YbSnBi2 in R3 by ML-r²SCAN+rVV10 => bulk modulus 43 GPa
TlBiHgCl6 in P-31c by ML-r²SCAN+rVV10 => effective hole mass for density of states calculations 1.60 m_0